Estimates, from a fitted model

For each compound: ML-estimated work function [eV]; ML-estimated Debye temperature [K]; ML-estimated compression modulus [GPa]
TbN6 4.71, 322, 50
CsLi<sub>5</sub>S<sub>3</sub> (space group No. 190) 3.17, 368, 30.3
TaH<sub>7</sub>N<sub>4</sub> 4.81, 343, 27.5
HgH<sub>3</sub>C<sub>4</sub>N<sub>2</sub>Cl<sub>2</sub> 5.16, 184, 11.7
Ag<sub>3</sub>GaS<sub>3</sub> (space group No. 14) 5.15, 182, 46.4
Yb<sub>2</sub>SiTe<sub>4</sub> 4.30, 162, 35.8
CsAl 1.68, 128, 10.9
Al0.49Ni0.51 4.80, 489, 158